These calculated values have been blurred a little, so none is exact

crystal	space group	case	theory	remark	result
low quartz (SiO2)	-	Sn_Si–B_Si pair	approximate HSE06	-	E_bind for B_Si′ + Sn_Si^{×} -> (B_Si–Sn_Si)′ (positive means attraction) 0.15 eV
diamond cubic Si	-	N_Si–C_Si pair	approximate HSE06	-	E_bind for Fermi level at the valence band maximum (positive means attraction) -0.03 eV
wurtzite AlN	-	V_N–Ge_Al pair	approximate HSE06	Ge_Al–v_N(-4) may not be converged; a lower state of Ge_Al–v_N(-3) may be missing	trap level Et − Ev (3−/4−) 5.73 eV
4H-SiC	-	P_C–Cl_C pair	approximate HSE06	Cl_C–P_C(+4) may not be converged	trap level Et − Ev (4+/3+) 1.23 eV
m-HfO2	-	In_Hf–Ca_Hf pair	approximate HSE06	the host may rearrange around Ca_Hf–In_Hf(0); the host may rearrange around Ca_Hf(0)	E_bind for Ca_Hf^{×} + In_Hf^{×} -> (Ca_Hf–In_Hf)^{×} (positive means attraction) 0.96 eV
cubic Y2O3	-	N_O–Al_Y pair	approximate HSE06	-	E_bind for Al_Y^{×} + N_O^{••} -> (Al_Y–N_O)^{••} (positive means attraction) 1.74 eV
wurtzite GaN	-	Fe_Ga–C_Ga pair	approximate HSE06	-	trap level Et − Ev (1+/0) 2.14 eV
In2O3	Ia-3	As_i diffusion, bixbyite, +3 charge state	approximate HSE06	-	migration barrier in all three dimensions 1.31 eV
HfSiO4	I4_1/amd	B_i diffusion, zircon-type, +3 charge state	approximate HSE06	-	migration energy along [0 0 1] 0.43 eV
ZnTe	F-43m	Ag migration by the interstitial mechanism, zinc-blende, charge +1	approximate r2SCAN	-	migration barrier in all three dimensions 0.6 eV
diamond-cubic Ge	Fd-3m	Ga_Ge–Al_Ge pair	approximate HSE06	Al_Ge–Ga_Ge(0) may not be converged	E_bind for neutral pair from neutral constituents (positive means attraction) -0.47 eV
tetragonal SrTiO3	I4/mcm	Al on Ti's site next to a vacancy of O	approximate HSE06	sensitive to the host's soft mode; the perfect host can distort, which the reference lacks	E_bind for Al_Ti′ + V_O^{••} -> (Al_Ti–V_O)^{•} (positive means attraction) 0.43 eV
alpha-Al2O3	-	V_O–C_O pair	approximate HSE06	the host may rearrange around C_O–v_O(-3); a lower state of C_O–v_O(-3) may be missing	E_bind for Fermi level at the conduction band minimum (positive means attraction) 0.31 eV
rutile GeO2	P4_2/mnm	V_O–N_O pair	approximate HSE06	-	E_bind for N_O^{×} + V_O^{••} -> (N_O–V_O)^{••} (positive means attraction) 0.52 eV
Si3N4	P6_3/m	Ag_i diffusion, β-phase, +1 charge state	approximate HSE06	-	migration energy along [0 0 1] 0.32 eV
InGaZnO4	P2/m	Li_Zn–Hf_In pair, long-range-ordered alloy	approximate HSE06	-	E_bind for Hf_In^{•} + Li_Zn′ -> (Hf_In–Li_Zn)^{×} (positive means attraction) 0.66 eV
β-Ga2O3	C2/m	Ca on Ga's site next to Sn on Ga's site	approximate HSE06	-	E_bind for Ca_Ga′ + Sn_Ga^{•} -> (Ca_Ga–Sn_Ga)^{×} (positive means attraction) 0.29 eV
cuprite (Cu2O)	-	V_O–Zn_Cu pair	approximate HSE06	-	E_bind for Zn_Cu′ + V_O^{×} -> (Zn_Cu–V_O)′ (positive means attraction) -0.05 eV
CdTe	F-43m	Cl migration by the vacancy mechanism, zinc-blende, on Te's site, paired with a vacancy of Te, charge +1	approximate r2SCAN	The lowest form's or the saddle's largest moves, in the smaller cell and then in HSE06, add up to over 0.8 Å, so HSE06's value is less sure	migration barrier in all three dimensions 1.8 eV
hexagonal BN	-	Mg_B–B_N pair	approximate HSE06	B_N(+1) may not be converged	E_bind for B_N^{•} + Mg_B^{•} -> (B_N–Mg_B)^{••} (positive means attraction) 6.85 eV
monoclinic ZrO2	P21/c	Mg on Zr's site next to interstitial H	approximate HSE06	-	E_bind for neutral pair from neutral constituents (positive means attraction) 3.87 eV
Ti	P6_3/mmc	C_i diffusion, hcp	approximate r2SCAN	-	ΔEm for migration in the (0 0 1) plane 1.6 eV
HfZrO4	Pc	C on O's site next to Y on Hf's site, an ordered alloy	approximate HSE06	-	trap level Et − Ev (1+/1−) 3.2 eV
ZnS	F-43m	Pd_i diffusion, zinc-blende, neutral	approximate HSE06	-	migration barrier in all three dimensions 0.36 eV
zincblende InP	-	V_In–S_P pair	approximate HSE06	S_P–v_In can rearrange into a lower defect	trap level Et − Ev (1−/2−) 0.56 eV
c-BAs	-	V_As–Si_As pair	approximate HSE06	Si_As–v_As(-1) can rearrange into a lower defect; Si_As–v_As(-2) can rearrange into a lower defect	trap level Et − Ev (1−/2−) 2.3 eV
zincblende SiGe	F-43m	Sn_Ge–Sn_Ge pair, long-range-ordered alloy	approximate HSE06	Sn_Ge–Sn_Ge(0) can rearrange into a lower defect; Sn_Ge(0) can rearrange into a lower defect	E_bind for neutral pair from neutral constituents (positive means attraction) -0.28 eV
MgO	Fm-3m	Ti on Mg's site next to a vacancy of Mg	approximate HSE06	-	trap level Et − Ev (2+/1+) 0.18 eV
2H-MoS2	-	Ti_Mo–Se_S pair	approximate HSE06	-	trap level Et − Ev (0/1−) -0.04 eV
CaF2	Fm-3m	calcium-vacancy-assisted migration of calcium-site magnesium, fluorite-type, -2 charge state	approximate r2SCAN	-	migration barrier in all three dimensions 1.59 eV
ZrSiO4	I4_1/amd	Al_Si center	approximate HSE06	-	trap level Et − Ev (1+/0) -0.21 eV
AlAs	F-43m	Ag_i diffusion, zinc-blende, +1 charge state	approximate r2SCAN	-	migration barrier in all three dimensions 0.35 eV